# Approximate values from a learned model for materials that may not exist

[ML-r2SCAN+D3] Ga–As–Sb–S glass (32 at.% Ga, 11 at.% As, 8 at.% Sb and 49 at.% S) (remark: a learned potential made the glass): formation energy = -0.49 eV/atom
[ML-r2SCAN+rVV10] NpAgLiCl6 in P-31c: estimated band gap = 1.40 eV
[ML-HSE] SrPd4SiS2 in P4/mmm: estimated band gap = 0.00 eV
[ML-r²SCAN] Bi12Nb2Gd12O41 in I41/a (remark: without LO-TO splitting): highest zone-center phonon frequency = 724 cm-1
[ML-r²SCAN] Cu4Ta5Si4 in I4/m: phonon-limited resistivity at 300 K = 33.0 μΩ cm
[ML-HSE] (001)-oriented AlInSb2 surface in P-4m2, from the bulk band edges: ionization energy = 4.68 eV
[ML-r²SCAN] YTmAlNi2 in I4/mmm: plasma frequency = 3.87 eV
[ML-HSE06 with spin-orbit coupling where it matters, over all directions] HgTl2SiO4 in Fmm2: mean electron effective mass = 0.54 m_e
[ML-r²SCAN] Cd2Ge2SbP3 in C2: formation energy = -0.09 eV/atom
[ML-r2SCAN with HSE06 band edges] CdHgSeS in Cc, Cl at the S position, in the growth limit that most favours this defect (remark: further charges may be stable): formation energy with Fermi level in mid gap = -0.02 eV
[ML-r2SCAN+rVV10 with HSE06 band edges] Lu2Sn2O7 (110) (Fd-3m) with a ZrO2 (110) (Fm-3m) overlayer: valence offset (film less substrate) = 0.44 eV
[ML-HSE] Bi2SnAgLaSe7 in P63: electronic permittivity = 10.5
[ML-r²SCAN] amorphous SiO2–HfO2 dielectric stack incorporating a layer of Rb–Ba–O with cation fractions of 75% Rb and 25% Ba (remark: a learned potential made the glass; this method failed a lab check; the HfO2 is largely crystalline): threshold shift = -2.050 V
[ML-r2SCAN with HSE06 band edges] ZnCdHg2S4 in I-42m, Li at the Hg position, in the growth limit that most favours this defect (remark: further charges may be stable): formation energy with Fermi level in mid gap = 0.29 eV
[ML-r²SCAN] LaOBr (lanthanum oxybromide) in P4/nmm, (001)-oriented surface: ionization energy = 7.49 eV
[ML-r²SCAN] Co4Ti10S15 in P3m1: plasma frequency = 1.31 eV